Neural-network predictions (not simulated directly).

Crystal; Symmetry; System; Theory; Remark; Result
amorphous SiAlLaON (21.8 at.% Si, 10.1 at.% Al, 8.5 at.% La, 36.4 at.% O and 23.3 at.% N); -; -; ML-r²SCAN; a learned potential made the glass; formation energy per atom -2.4 eV/atom
YbNi4N; F-43m; -; ML-r²SCAN; -; estimated bandgap energy 0.0 eV
ordered Mg0.25Zn0.75Se; I-42m; lithium on the magnesium site (LiMg), under the most favorable growth conditions for the defect; ML-r2SCAN with HSE06 band edges; further charges may be stable; defect formation energy at mid-gap 0.0 eV
LaInO3(010) with an Au(111) overlayer; -; -; ML-r2SCAN+rVV10; this method failed a lab check; ideal work of separation (W_sep) 1.5 J/m2
Sr0.5Pb0.5TiO3/LaAlO3 on KNbO3(001); -; -; an ML model of a dielectric-dependent hybrid + SOC; this method failed a lab check; conduction band discontinuity ΔEc (positive if higher in LaAlO3) 1.7 eV
CaHfN2; I41/amd; chromium on the hafnium site (CrHf); an ML model of the study of a defect (r2SCAN, against HSE06's band edges); further charges may be stable; mid-gap defect formation energy in the most favourable chemical-potential limit 1.8 eV
Y0.9Ga0.1O1.5 on top of GaN; -; -; ML-r2SCAN with hybrid band edges; "a learned potential made the glass; this method failed a lab check"; conduction band offset (Y0.9Ga0.1O1.5 minus GaN) 1.3 eV
amorphous Te-Ge-As (26 at.% Ge and 17 at.% As, balance Te); -; -; ML-r2SCAN+D3; a learned potential made the glass; estimated Eg (without band tails) 1.0 eV
ordered Zn0.8Hg0.2Se; P3m1; -; ML-r²SCAN; -; isotopically pure average lattice thermal conductivity at 300 K (r2SCAN, BTE) 2.9 W/(m·K)
Ba3Sn2VO9; C2/m; -; ML-HSE; -; estimated bandgap energy 2.9 eV
ordered MgTe0.5Se0.5; I-42d; -; ML-r2SCANh; without LO-TO splitting; highest-frequency Γ mode without LO–TO splitting 295 cm^-1
Ba3CdU2S9; P-3m1; -; ML-r2SCAN and r2SCAN+rVV10; -; static dielectric constant ε0 26